Note: every value here is a machine-learned estimate of the named method's result; none was calculated or measured. Some random noise has been added.

Q: What is the surrogate r2SCAN segregation energy (final minus initial energy as the dopant leaves the semiconductor interior for the best interface site) for substitutional Bi located at the Ge(001)/Sc5Si3 boundary (remark: an idealized interface)? A: about -2.04 eV.
Using surrogate r2SCAN, we find that the segregation energy (final minus initial energy as the dopant leaves the semiconductor interior for the best interface site) for a single As atom replacing Si sitting between the Na (bcc) film and the Si(110) surface (remark: an idealized interface) is -1.7 eV.
Turning to substitutional Al at the junction of ScP (relaxed from COD 2310238) and Si(001) (remark: an idealized interface), the surrogate r2SCAN segregation energy per dopant atom amounts to -1.40 eV.
Surrogate r2SCAN | an extra Pd atom between lattice sites at the interface between TiSi and Ge(111) (remark: an idealized interface) | segregation energy per atom (most stable interface position minus a position inside the semiconductor) | -1.7 eV
Using surrogate r2SCAN, we find that the interfacial segregation energy for the Au interstitial at the Eu (bcc)/SiGe(001) interface (remark: an idealized interface) is -5.0 eV.
The dopant segregation energy (best interface site relative to the semiconductor interior, negative if the interface is preferred) obtained with surrogate r2SCAN for the Co_i defect at the Ge(110) face beneath a layer of VGe2 (remark: an idealized interface) is -1.6 eV.
For Se on a host lattice site at the junction of Cu2As and Si(001) (remark: an idealized interface), the surrogate r2SCAN interface segregation energy is -0.98 eV.
If surrogate r2SCAN is used for the Ru_i defect at the plane of contact between Re and Si(001) (remark: an idealized interface), the resulting segregation energy per dopant atom is about -2.3 eV.
Evaluating the segregation energy (best interface site versus semiconductor bulk, negative values favour pile-up) for interstitial Co at the junction of amorphous Zr0.6Tm0.4O1.54N0.17 and Si(001) (remark: an idealized interface; a learned potential made the glass) with surrogate r2SCAN gives -1.9 eV.
Within the surrogate r2SCAN approximation, the dopant segregation energy for the Zr_i defect sitting between the amorphous Zr0.9Al0.1O1.95 film and the Si(001) surface (remark: an idealized interface; a learned potential made the glass) takes the value -0.3 eV.
With the surrogate r2SCAN functional, the interface segregation energy (referenced to the dopant inside the semiconductor, negative if the best interface site attracts it) for the PdH/Si(111) interface with interstitial Nb (remark: an idealized interface) works out to -1.4 eV.
In surrogate r2SCAN, the segregation energy (final minus initial energy as the dopant leaves the semiconductor interior for the best interface site) associated with the Ag interstitial at the plane of contact between ZrSi2 and Ge(001) (remark: an idealized interface) is -1.8 eV.
Note on a single vanadium interstitial at the ScGe (CrB type)/Si(110) interface (remark: an idealized interface): segregation energy (final minus initial energy as the dopant leaves the semiconductor interior for the best interface site) with surrogate r2SCAN is -3.1 eV.
